About these data: all values are estimated by a machine-learned model of the named method and are neither calculated nor measured. Some random noise has been added.

Going by surrogate HSE06, the pair binding energy for Ba at a site normally held by Si and the V_Si defect on neighbouring sites in SiGe (F-43m) (remark: all defects neutral) should be 2.9 eV.
Applied to the 1NN complex of the Pt_Ge substitutional defect with B occupying one Ge site in SiGe (F-43m), surrogate HSE06 gives the binding energy (energy released when two neutral defects form a neutral pair) as 0.1 eV.
Note that the surrogate r2SCAN segregation energy (energy change on moving the dopant from inside the semiconductor to its most stable interface site) for TaCr2 on Ge(001) with interstitial Ru at the interface (remark: an idealized interface) is about -2.69 eV.
Next is the Mo interstitial at an interface site in the NbCr2/Si(001) stack (remark: an idealized interface), where surrogate r2SCAN puts the best-site segregation energy at -3.1 eV.
Entry for the 1NN complex of a single Zn atom replacing Si with Re at a site normally held by Si in SiGe, ordered as zinc blende (the real alloy is random): surrogate HSE06 binding energy (energy released when two neutral defects form a neutral pair) = 0.53 eV.
Turning to the Te_Si substitutional defect at the interface of Si(111) with an overlayer of TaN (rock salt) (remark: an idealized interface), the surrogate r2SCAN segregation energy (final minus initial energy as the dopant leaves the semiconductor interior for the best interface site) amounts to -0.72 eV.
